Properties predicted by machine learning for real and hypothetical materials

| Crystal | Symmetry | Theory | Result |
|---|---|---|---|
| TlNi2AsSe2 | R-3m | ML-r2SCAN | volumetric mass density 7.61 g/cm³ |
| Sc2HfZrO | P4/mmm | ML-r2SCAN | cohesive energy per atom 5.76 eV/atom |